| crystal | symmetry | case | theory | remark | result |
|---|---|---|---|---|---|
| GaF3(10-14)/MgAl2O4(110) heterostructure | - | - | ML-r²SCAN+rVV10 with HSE06 band edges | - | valence band offset ΔEv (positive if lower in the substrate) -3.1 eV |
| clinopyroxene CaMnGe2O6 | - | (1 1 0) surface | ML-r2SCAN | - | VBM depth below vacuum 5.4 eV |
| Ag2CdSiSe4 | Pmn2_1, no. 31 | - | ML-r2SCAN | - | r2SCAN high-frequency relative permittivity 6.9 |
| ZnS | Fm-3m | interstitial S, in the growth that favours it most | ML-r²SCAN with HSE06 band edges | further charges may be stable | formation energy with the Fermi level at midgap 1.9 eV |
| Fe3MoO6 | Cm, no. 8 | (0 1 0) surface | ML-r2SCAN | - | VBM depth below vacuum 4.8 eV |
| monolayer HfS2 on Rh(110) | - | - | ML-r²SCAN+rVV10 | - | unrelaxed interfacial cleavage energy 2.1 J m⁻² |
| Ba3TiS5 | I4/mcm, no. 140 | (1 0 0) surface | ML-r²SCAN+rVV10 | - | surface energy γ 0.6 J m⁻² |
| Ni4Ir2In2C | P4/mmm, no. 123 | - | ML-HSE06 | - | estimated electronic band gap 0.0 eV |
| Al3GaSn4O12 | P-31m | - | ML-r2SCAN | - | estimated electronic band gap 2.9 eV |
| LiVO3 | Pnna | - | ML-HSE06, on the structure from r²SCAN | - | electronic contribution to the relative permittivity at the HSE06 level 3.7 |
| amorphous Ga34Nb43Te23 | - | - | ML-r²SCAN+rVV10 | a learned potential made the glass | Young's modulus 83 GPa |
| BiGa2AlO6 | P-1, no. 2 | - | ML-PBEsol+U | - | static dielectric constant ε0 19 |